{"compound": "V2Mo3O14", "space_group": "P21/m", "method": "ML-DFT (r2SCAN)", "clamped-ion permittivity ε_∞ computed with the r2SCAN functional": 5.61}